ML-r2SCAN+rVV10 gives the cubic KBr(100)/tetragonal ZnSnP₂(101) interface (remark: this method failed a lab check) an interface separation energy of 0.26 J m-2. ML-r2SCAN+rVV10 predicts that Pm-3m ScPd3(111) on P4/nmm SnO(001) (remark: this method failed a lab check) has an interface separation energy of 1.57 J m-2. ML-r2SCAN+rVV10 predicts that the trigonal Ti₆O(101̄0)/hexagonal ScTe(101̄1) interface (remark: this method failed a lab check) has an interface separation energy of 2.45 J m-2. ML-r2SCAN+rVV10 predicts that Pna21 MgSiN2(010) on R-3m Al4C3(0001) (remark: this method failed a lab check) has an interface separation energy of 1.51 J m-2.